Estimates, from a fitted model

# ML-estimated Young's modulus [GPa]; ML-estimated average atomic volume [Å³]
ScNb11 | 90 18.39
Li3AgO2 | 100 10.43
Ti0.7Ta0.3 | 69 17.66
MnCuSbO | 62 15.80
LuHo2NbO7 | 200 12.96
Mg2.99Y0.01Sb0.9Bi1.1 | 38 26.8
Hf4CaCu3O12 | 250 11.16
Ti8P9 | 220 15.86
Ta0.9V0.1N0.99 (space group Fm-3m) | 420 10.64
P4C | 43 18.68
Ga6P | 90 20.3
CdCo2Nd2 | 65 21.7
Tm6Sb2Os | 100 25.6
Hf2Zr3C2N3 (space group Fm-3m) | 420 12.28
Ti0.432Hf0.108Ta0.22V0.24C (space group Fm-3m) | 470 10.55
Fe3.4Ge0.6N0.86 | 190 10.93
Mg0.96Co0.04B2 | 270 9.58
Ga4N | 120 16.81
Co5Al3Ge2 | 220 11.94
NiPRu | 220 12.01
Ag2CuO2 | 47 13.79
CrTe4Pt | 69 24.9
AlFe2 | 190 12.28
Cr0.74V0.26N | 450 8.50
Ti0.96V0.21Mn0.183Cr1.647 | 180 13.91
LaCo4Ge12 | 160 16.45
PbO1.2S0.8 | 50 19.25
ordered Ta0.5Nb0.5FeO4 | 210 11.20
Gd0.2Lu1.8O3 | 190 14.19
SrSe2O7 | 46 15.34
TiZr4OLi4 | 80 18.36
Ti0.98V0.02Co | 150 13.43